formula; theory; Schottky barrier height for electrons [eV]
Na2O(110)–In(101) interface; ML-r2SCAN+rVV10 with HSE06 band edges; 0.44
LaGaO3(120)–Ni(111) interface; ML-r2SCAN+rVV10 with HSE06 band edges; 2.49
BaWO4(101)–CuAu(101) interface; ML-r2SCAN+rVV10 with HSE06 band edges; 3.13
β-gallia-structured Ga2O3(010)–Ni(111) interface; ML-r2SCAN+rVV10 with HSE06 band edges; 1.23
YVO4(110)–Rh(111) interface; ML-r2SCAN+rVV10 with HSE06 band edges; 0.65
Pt(001) on TeO2(100) (paratellurite structure); ML-r2SCAN+rVV10 with HSE06 band edges; 2.31
MgTiO3(10−14)–RuAl(110) interface; ML-r2SCAN+rVV10 with HSE06 band edges; 1.17
CaMoO4(001)–CuAu(101) interface; ML-r2SCAN+rVV10 with HSE06 band edges; 0.79